compound, space group, theory, optical anisotropy Δn (589 nm)
Nd₃Gd₂YBi₆Cl₁₂O₁₂, Amm2, ML-r2SCAN+rVV10 shifted to the HSE06 gap, 0.082
Ba2Sr2Dy2CuWO11, R-3, ML-r2SCAN shifted to the HSE06 gap, 0.035
FeVF₅, C2/c, ML-r2SCAN+U shifted to the HSE06 gap, 0.067
Ge₁₃O₄₂, Pm, "an ML model of an independent-particle absorption spectrum (r2SCAN, shifted to HSE06's gap)", 0.069
Lu₆Sn₄O₁₇, P2/c, ML-r2SCAN shifted to the HSE06 gap, 0.0171
BaCa₄MgTe₂O₁₂, Pm, ML-r2SCAN shifted to the HSE06 gap, 0.0167
K2Ta3Al4PN10, R3, ML-r2SCAN shifted to the HSE06 gap + SOC, 0.124
Rb₃CdSi₃Au₄S₁₄, P2₁/c, ML-r2SCAN shifted to the HSE06 gap + SOC, 0.51
RbLaMgCl₆, P3̄1c, ML-r2SCAN+rVV10 shifted to the HSE06 gap, 0.026
Rb₂ZrI₂Cl₄, I4/mmm, ML-r2SCAN shifted to the HSE06 gap + SOC, 0.152
bismuth selenobromide, Pnma, ML-r2SCAN shifted to the HSE06 gap + SOC, 0.62
YGa₃O₆, P3̄m1, ML-r2SCAN+rVV10 shifted to the HSE06 gap, 0.042
C₄H₈NiF₄MoN₂O₄, P3₂21, ML-r2SCAN+rVV10 shifted to the HSE06 gap, 0.068
Tl₂SiGeCl₆, Cm, ML-r2SCAN+rVV10 shifted to the HSE06 gap, 0.096
CsSmP₂S₆, P2₁, ML-r2SCAN shifted to the HSE06 gap, 0.114
C22H26CuF6N6O2Mo, P-1, ML-r2SCAN+rVV10 shifted to the HSE06 gap, 0.221
NbTl2GaO5, P1, ML-r2SCAN shifted to the HSE06 gap, 0.086
Ca₂Tl₃SnF₉, P3̄m1, ML-r2SCAN shifted to the HSE06 gap, 0.0077
ZrVO3, R3c, ML-r2SCAN+U shifted to the HSE06 gap, 0.128
EuBi₂O₄H, P4/mmm, ML-r2SCAN shifted to the HSE06 gap, 0.091
Ba3H5Br, Cmcm, ML-r2SCAN shifted to the HSE06 gap, 0.0190
ScSeF, Pmmn, ML-r2SCAN+rVV10 shifted to the HSE06 gap, 0.62
Li2TeI4, C2, ML-r2SCAN+rVV10 shifted to the HSE06 gap, 0.74
Bi₂₄Ta₂O₄₁, P222, ML-r2SCAN shifted to the HSE06 gap + SOC, 0.059
Y2TiO5, Pnma, ML-r2SCAN shifted to the HSE06 gap, 0.0243
indium selenoiodide, P2₁/c, ML-r2SCAN+rVV10 shifted to the HSE06 gap, 0.158
rubidium chromate, R3m, ML-r2SCAN shifted to the HSE06 gap, 0.0123
Y₃Al₅TiO₁₄, P321, ML-r2SCAN shifted to the HSE06 gap, 0.032
NaKTiO₃, C2/c, ML-r2SCAN shifted to the HSE06 gap, 0.124
Al₅Ga₃Au₂N₁₀, P1̄, "an ML model of an independent-particle absorption spectrum (r2SCAN, shifted to HSE06's gap)", 0.31
Sr3SmInS6, R-3c, ML-r2SCAN+rVV10 shifted to the HSE06 gap, 0.089
C₂H₆O₆Sr, P2₁2₁2₁, ML-r2SCAN+rVV10 shifted to the HSE06 gap, 0.050